A missing nitrogen atom in orthorhombic In2BN3 [#44] was studied in ML-r2SCAN with HSE06 band edges (remark: further charges may be stable), where its transition level above valence band (0/-1) equals 1.72 eV.

A missing neptunium atom in monoclinic Na2NpS3 [#12] was studied in ML-r2SCAN+rVV10 with HSE06 band edges (remark: further charges may be stable), where its transition level above valence band (0/-1) equals 1.19 eV.

An oxygen interstitial in tetragonal K2OsO2Br4 [#139] was studied in ML-r2SCAN+rVV10 with HSE06 band edges (remark: further charges may be stable), where its transition level above valence band (0/-1) equals 1.80 eV.

A germanium interstitial in tetragonal germania [#122] was studied in ML-r2SCAN with HSE06 band edges (remark: further charges may be stable), where its transition level above valence band (0/-1) equals 4.98 eV.

Within ML-HSE06, Sb on Ge's site in Al2GeO4F2 [Pnma] (remark: further charges may be stable) is found to have a transition level above valence band (0/-1) of 4.71 eV.

Gallium on the indium site in orthorhombic Sr6Al2In3GaS15 [#36] was studied in ML-r2SCAN+rVV10 with HSE06 band edges (remark: further charges may be stable), where its transition level above valence band (0/-1) equals 2.81 eV.

Se on F's site in PdF4 [Fdd2] was studied in ML-DD-RSH-CAM (remark: further charges may be stable), where its transition level above valence band (0/-1) equals 4.42 eV.

A substitutional carbon impurity at the sulfur site in rhombohedral molybdenum disulphide [#160] was studied in ML-r2SCAN+rVV10 with HSE06 band edges (remark: further charges may be stable), where its transition level above valence band (0/-1) equals 0.40 eV.

Within ML-DD-RSH-CAM, a substitutional calcium impurity at the lithium site in tetragonal lithium cyanamide [#139] (remark: further charges may be stable) is found to have a transition level above valence band (0/-1) of 5.97 eV.

A substitutional nitrogen impurity at the oxygen site in trigonal lanthana [#164] was studied in ML-r2SCAN (remark: further charges may be stable), where its transition level above valence band (0/-1) equals 2.17 eV.

A substitutional sulfur impurity at the zirconium site in tetragonal Ba2ZrO4 [#139] was studied in ML-r2SCAN with HSE06 band edges (remark: further charges may be stable), where its transition level above valence band (0/-1) equals 2.74 eV.

A missing oxygen atom in cubic Sr6TiO8 [#225] was studied in ML-r2SCAN with HSE06 band edges (remark: further charges may be stable), where its transition level above valence band (0/-1) equals 4.45 eV.

N on O's site in SrCaO2 [R-3m] was studied in ML-r2SCAN with HSE06 band edges (remark: further charges may be stable), where its transition level above valence band (0/-1) equals 2.56 eV.

A substitutional barium impurity at the oxygen site in trigonal Pb2(BO3)Br [#150] was studied in ML-HSE06 (remark: further charges may be stable), where its transition level above valence band (0/-1) equals 3.33 eV.

C on P's site in BP [P63mc] was studied in ML-r2SCAN with HSE06 band edges (remark: further charges may be stable), where its transition level above valence band (0/-1) equals 0.07 eV.

Within ML-DD-RSH-CAM, P on S's site in Sc2S3 [Fddd] (remark: further charges may be stable) is found to have a transition level above valence band (0/-1) of 1.09 eV.

Within ML-DD-RSH-CAM, As on Si's site in NaSi2As3 [Cc] (remark: further charges may be stable) is found to have a transition level above valence band (0/-1) of 0.89 eV.

Within ML-r2SCAN with HSE06 band edges, a substitutional cobalt impurity at the indium site in rhombohedral indium fluoride [#167] (remark: further charges may be stable) is found to have a transition level above valence band (0/-1) of 4.43 eV.

Within ML-HSE06, a substitutional potassium impurity at the barium site in monoclinic BaSi7N10 [#7] (remark: further charges may be stable) is found to have a transition level above valence band (0/-1) of 0.71 eV.

Within ML-r2SCAN+rVV10 with HSE06 band edges, a substitutional tungsten impurity at the niobium site in cubic Au3NbTe4 [#215] (remark: further charges may be stable) is found to have a transition level above valence band (0/-1) of 1.35 eV.

A substitutional nitrogen impurity at the tellurium site in monoclinic ordered Cd0.5Zn0.5Te [#8] was studied in ML-HSE06 (remark: further charges may be stable), where its transition level above valence band (0/-1) equals 0.05 eV.

As vacancy in Sn2As2Se5 [P-3m1] was studied in ML-HSE06 (remark: further charges may be stable), where its transition level above valence band (0/-1) equals 0.00 eV.

H vacancy in Gd2NH3 [Pn-3m] was studied in ML-HSE06 (remark: further charges may be stable), where its transition level above valence band (0/-1) equals 1.46 eV.

A substitutional aluminum impurity at the silicon site in monoclinic Cu2ZnSiTeS3 [#8] was studied in ML-r2SCAN with HSE06 band edges (remark: further charges may be stable), where its transition level above valence band (0/-1) equals 0.08 eV.

A substitutional carbon impurity at the oxygen site in hexagonal LiTaO2 [#194] was studied in ML-HSE06 (remark: further charges may be stable), where its transition level above valence band (0/-1) equals 0.67 eV.

Within ML-r2SCAN with HSE06 band edges, a substitutional nitrogen impurity at the selenium site in orthorhombic indium(III) selenide [#44] (remark: further charges may be stable) is found to have a transition level above valence band (0/-1) of 0.38 eV.

A substitutional beryllium impurity at the boron site in orthorhombic KCa4(BO3)3 [#40] was studied in ML-r2SCAN with HSE06 band edges (remark: further charges may be stable), where its transition level above valence band (0/-1) equals 1.28 eV.

A missing oxygen atom in monoclinic C16H6O8Pb2 [#12] was studied in ML-HSE06 (remark: further charges may be stable), where its transition level above valence band (0/-1) equals 2.88 eV.

Within ML-r2SCAN+rVV10 with HSE06 band edges, a substitutional lithium impurity at the zinc site in monoclinic ZnSnSbAs [#9] (remark: further charges may be stable) is found to have a transition level above valence band (0/-1) of 0.01 eV.

A substitutional silicon impurity at the arsenic site in monoclinic Ba3As14 [#14] was studied in ML-r2SCAN+rVV10 with HSE06 band edges (remark: further charges may be stable), where its transition level above valence band (0/-1) equals 0.37 eV.

Si on As's site in YAs2 [P21/c] was studied in ML-DD-RSH-CAM (remark: further charges may be stable), where its transition level above valence band (0/-1) equals 0.05 eV.

A substitutional lithium impurity at the zinc site in orthorhombic copper zinc germanium sulfide [#31] was studied in ML-r2SCAN with HSE06 band edges (remark: further charges may be stable), where its transition level above valence band (0/-1) equals 0.08 eV.